Task: estimate the ML-r2SCAN+rVV10 result for AuSe3W (P-1).
Answer: formation enthalpy -0.32 eV atom⁻¹

Q: What does ML-r2SCAN+rVV10 with HSE06 band edges give for cubic CoCr2O4(100) grown on hexagonal WSe2(0001)?
A: The valence band offset (film relative to the substrate) is -1.77 eV.